Si3In2Mn3O12 is described by an ML-estimated bulk modulus B of 79 GPa.